Estimated by a model fitted to DFT

We ran ML-predicted HSE06 on Sb migration by the interstitial mechanism in CaF2 (space group Fm-3m) (fluorite-type, charge -1) and found that its kinetic barrier to long-range diffusion is 0.69 eV.
When a single N interstitial directly beside Sn on the Si sublattice in 4H-SiC (space group P63mc) is calculated with estimated HSE06 (remark: shallow levels aren't counted), the 0/-1 level below the conduction band minimum is 1.26 eV.
We ran ML-estimated HSE06 on lanthanum on the hafnium site paired with a potassium atom at an interstitial site in HfZrO4 (space group Pc) (an ordered alloy) (remark: shallow levels aren't counted) and found that its transition level above valence band (0/-2) is 5.35 eV.
When P on Ti's site next to interstitial F in anatase TiO2 (space group I41/amd) is calculated with estimated HSE06 (remark: shallow levels aren't counted), the transition level above valence band (0/-2) is 3.65 eV.
When the B_Al-Sn_Al pair in alpha-Al2O3 (space group R-3c) is calculated with ML-HSE06 (remark: shallow levels aren't counted), the +1/-1 charge-state transition energy above the VBM is 5.53 eV.
When Lu on Hf's site next to S on O's site in HfO2 (space group Pca21) is calculated with ML-HSE06 (remark: shallow levels aren't counted), the transition level above valence band (+1/-1) is 2.24 eV.
We ran estimated HSE06 on the 1NN complex of F at a site normally held by N with an extra Li atom between lattice sites in wurtzite GaN (space group P63mc) and found that its binding energy with pair and constituents neutral is 0.44 eV.
When vacancy-assisted Nb on Si sites (with V_Si) carrying total charge +1 in silicon is calculated with surrogate HSE06, the rate-limiting migration barrier is 1.96 eV.
We ran ML-estimated HSE06 on the Zn_Si-H_i complex in alpha-quartz SiO2 (space group P3221) and found that its fixed-charge binding energy (q = -3) is -1.29 eV.
When Li on Ga's site next to interstitial Na in β-Ga2O3 (space group C2/m) is calculated with surrogate HSE06, the neutral-state association energy is 3.95 eV.
When a complex of Cl on the O site and Hf in place of one Zr atom in monoclinic ZrO2 is calculated with ML-HSE06, the binding energy (positive if they attract) (Fermi level at mid-gap) is 0 eV.